Machine-learning estimates, not calculations

{"compound": "Fm-3m PrH2(110) on Fm-3m ZrN(100)", "method": "ML-estimated r2SCAN+rVV10", "separation work [J/m^2]": 1.38}
{"compound": "P-3m1 Ta2C(01-11) on I4/mcm Mo5Ge3(110)", "method": "ML-estimated r2SCAN+rVV10", "separation work [J/m^2]": 3.82}
{"compound": "film of tetragonal MnGa (001) on cubic LaPt2 (111)", "method": "ML-estimated r2SCAN+rVV10", "separation work [J/m^2]": 2.85}
{"compound": "film of Fe2P-type Pd2Si (10-10) on hexagonal Ru (10-10)", "method": "ML-estimated r2SCAN+rVV10", "separation work [J/m^2]": 4.04}
{"compound": "film of face-centered cubic Rh (100) on cubic ZrRu (100)", "method": "ML-estimated r2SCAN+rVV10", "separation work [J/m^2]": 5.53}
{"compound": "Zr (0001) on top of MoO2 (100)", "method": "ML-estimated r2SCAN+rVV10", "remark": "this method has passed no lab check, and failed one on pairs that react", "ideal work of separation (W_sep) [J/m^2]": 3.74}
{"compound": "film of cubic SrF2 (110) on half-Heusler YPtSb (110)", "method": "ML-estimated r2SCAN+rVV10", "separation work [J/m^2]": 0.76}
{"compound": "film of rhombohedral B13C2 (0001) on monoclinic ScAl3N4 (010) [wurtzite (11-20)]", "method": "ML-estimated r2SCAN+rVV10", "remark": "this method failed a lab check: work of separation", "separation work [J/m^2]": 3.48}